{"formula": "Cs3K3SmIn3Sb5", "sg": "P21", "xc": "ML-DFT-HSE06", "remark": "4f levels left out", "estimated band gap [eV]": 0.5}
{"formula": "NiTeS3", "sg": "R-3, rhombohedral", "xc": "ML-DFT-HSE06", "estimated band gap [eV]": 0.9}
{"formula": "CuCoS4", "sg": "P2_1/c, monoclinic", "xc": "ML-DFT-HSE06", "estimated band gap [eV]": 0.0}
{"formula": "K4AsS4", "sg": "P-43n, cubic", "xc": "ML-DFT-HSE06", "estimated band gap [eV]": 0.7}
{"formula": "CuCr4VSe8", "sg": "F-43m, cubic", "xc": "ML-DFT-HSE06", "estimated band gap [eV]": 0.4}
{"formula": "Li2B12H12", "sg": "Fm-3, cubic", "xc": "ML-DFT-HSE06", "estimated band gap [eV]": 6.9}
{"formula": "CuMn2(AsO4)2", "sg": "P-1", "xc": "ML-DFT-HSE06", "estimated band gap [eV]": 2.6}
{"formula": "Ba8Sr8Ti15SiO48", "sg": "I4mm, tetragonal", "xc": "ML-DFT-HSE06", "estimated band gap [eV]": 3.3}
{"formula": "Gd5Y3O12", "sg": "I212121", "xc": "ML-GW (G₀W₀@r2SCAN)", "estimated band gap [eV]": 5.8}
{"formula": "Mg8Zn7Cd4Te2S17", "sg": "P-42m, tetragonal", "xc": "ML-DFT-HSE06", "estimated band gap [eV]": 2.6}
{"formula": "In2Ga3O6", "sg": "C2, monoclinic", "xc": "ML-DFT-HSE06", "estimated band gap [eV]": 1.5}
{"formula": "Cs3NaBe2F8", "sg": "P-3m1, trigonal", "xc": "ML-DFT-HSE06", "estimated band gap [eV]": 9.2}
{"formula": "La4Lu5H3N10", "sg": "P-1, triclinic", "xc": "ML-DD-r2SCANH with spin-orbit coupling", "estimated band gap [eV]": 1.8}
{"formula": "YCrF5", "sg": "P21/c", "xc": "ML-DFT-HSE06", "estimated band gap [eV]": 4.4}
{"formula": "Sr3CoCr8S16", "sg": "Cm", "xc": "ML-DFT-HSE06", "estimated band gap [eV]": 1.9}
{"formula": "Hf4GeC3", "sg": "P6_3/mmc, hexagonal", "xc": "ML-DFT-HSE06", "estimated band gap [eV]": 0.0}